| Formula | Space group | Functional | Drude plasma frequency [eV] |
|---|---|---|---|
| Tl4CuO7 | No. 12 | ML-r2SCAN | 0.93 |
| NbVW2 | No. 216 | ML-r2SCAN | 7.49 |
| Rh9In2Bi | No. 123 | ML-r2SCAN | 3.87 |
| Mg13Mn7AlSnPd14 | No. 123 | ML-r2SCAN | 4.63 |
| Y3Ir5 | Cmcm | ML-r2SCAN | 2.50 |
| LaPdGa3Ge | No. 107 | ML-r2SCAN | 4.12 |
| LaNi4Ga | No. 187 | ML-r2SCAN | 3.44 |
| Ca2La3Sc6Cu8Rh2 | No. 166 | ML-r2SCAN | 2.66 |